Surrogate-model predictions for possibly hypothetical materials (not calculations):

an ML model of a dielectric-dependent hybrid+SOC gives Ba0.5Pb0.5Hf0.5Ti0.5O3/LaAlO3 on LaAlO3(001) (remark: this method failed a lab check) a ΔE$_c$ (second layer relative to the first layer) of 1.43 eV.
an ML model of a dielectric-dependent hybrid+SOC gives β-(Al$_x$Ga$_{1-x}$)$_2$O$_3$ (x = 0.25)/β-(In$_x$Ga$_{1-x}$)$_2$O$_3$ (x = 0.25), (001) orientation, at the in-plane lattice constant of β-Al$_{0.75}$Ga$_{1.25}$O$_3$ (remark: this method failed a lab check) a ΔE$_c$ (second layer relative to the first layer) of -0.83 eV.
an ML model of a dielectric-dependent hybrid+SOC gives β-AlGaO$_3$/β-Al$_{0.75}$In$_{0.5}$Ga$_{0.75}$O$_3$, (010) orientation, at the in-plane lattice constant of β-Ga$_2$O$_3$ (remark: this method failed a lab check) a ΔE$_c$ (second layer relative to the first layer) of -1.14 eV.
an ML model of a dielectric-dependent hybrid+SOC gives PbHfO3/KNbO3 on PbZrO3(001) (remark: this method failed a lab check) a ΔE$_c$ (second layer relative to the first layer) of -1.22 eV.
an ML model of a dielectric-dependent hybrid+SOC predicts that Y0.5Bi0.5ScO3/BaTiO3 on NdScO3(001) (remark: this method failed a lab check) has a ΔE$_c$ (second layer relative to the first layer) of -1.67 eV.
an ML model of a dielectric-dependent hybrid+SOC gives β-Al0.5Ga1.5O3/β-Al0.5In0.25Ga1.25O3 on β-Al0.75In0.25GaO3(−201) (remark: this method failed a lab check) a ΔE$_c$ (second layer relative to the first layer) of -0.04 eV.
an ML model of a dielectric-dependent hybrid+SOC gives β-Al$_{1.25}$In$_{0.5}$Ga$_{0.25}$O$_3$/β-Al$_{0.75}$In$_{0.5}$Ga$_{0.75}$O$_3$, (010) orientation, at the in-plane lattice constant of β-Al$_{0.25}$In$_{0.5}$Ga$_{1.25}$O$_3$ (remark: this method failed a lab check) a ΔE$_c$ (second layer relative to the first layer) of -0.39 eV.
an ML model of a dielectric-dependent hybrid+SOC predicts that PbGeO$_3$/NaSbO$_3$, (001) orientation, at the in-plane lattice constant of AgNbO$_3$ (remark: this method failed a lab check) has a ΔE$_c$ (second layer relative to the first layer) of 0.83 eV.
an ML model of a dielectric-dependent hybrid+SOC gives SrGeO$_3$/PbSnO$_3$, (001) orientation, at the in-plane lattice constant of BaTiO$_3$ (remark: this method failed a lab check) a ΔE$_c$ (second layer relative to the first layer) of 1.47 eV.
an ML model of a dielectric-dependent hybrid+SOC gives β-Al$_x$In$_{1-x}$GaO$_3$ (x = 0.5)/β-AlIn$_x$Ga$_{1-x}$O$_3$ (x = 0.25), ($\bar{2}$01) orientation, at the in-plane lattice constant of β-Ga$_2$O$_3$ (remark: this method failed a lab check) a ΔE$_c$ (second layer relative to the first layer) of 0.53 eV.
an ML model of a dielectric-dependent hybrid+SOC predicts that β-(Al$_x$Ga$_{1-x}$)$_2$O$_3$ (x = 0.25)/β-Al$_{1.25}$In$_{0.25}$Ga$_{0.5}$O$_3$, (001) orientation, at the in-plane lattice constant of β-AlIn$_{0.5}$Ga$_{0.5}$O$_3$ (remark: this method failed a lab check) has a ΔE$_c$ (second layer relative to the first layer) of 0.29 eV.
an ML model of a dielectric-dependent hybrid+SOC predicts that PbZr$_x$Ti$_{1-x}$O$_3$ (x = 0.25)/LaAl$_x$Lu$_{1-x}$O$_3$ (x = 0.5), (001) orientation, at the in-plane lattice constant of PrScO$_3$ (remark: this method failed a lab check) has a ΔE$_c$ (second layer relative to the first layer) of 3.29 eV.
an ML model of a dielectric-dependent hybrid+SOC predicts that β-Al$_{0.75}$In$_{0.5}$Ga$_{0.75}$O$_3$/β-Al$_{1.25}$In$_{0.25}$Ga$_{0.5}$O$_3$, (001) orientation, at the in-plane lattice constant of β-Al$_{0.5}$Ga$_{1.5}$O$_3$ (remark: this method failed a lab check) has a ΔE$_c$ (second layer relative to the first layer) of 0.66 eV.
an ML model of a dielectric-dependent hybrid+SOC predicts that BiGaO$_3$/AgNbO$_3$, (001) orientation, at the in-plane lattice constant of SrTiO$_3$ (remark: this method failed a lab check) has a ΔE$_c$ (second layer relative to the first layer) of -0.96 eV.
an ML model of a dielectric-dependent hybrid+SOC gives β-In0.5Ga1.5O3/β-Al1.5Ga0.5O3 on β-In0.25Ga1.75O3(−201) (remark: this method failed a lab check) a ΔE$_c$ (second layer relative to the first layer) of 1.24 eV.
an ML model of a dielectric-dependent hybrid+SOC predicts that KNbO3/LaAl0.5Y0.5O3 on K0.5Ag0.5NbO3(001) (remark: this method failed a lab check) has a ΔE$_c$ (second layer relative to the first layer) of 3.72 eV.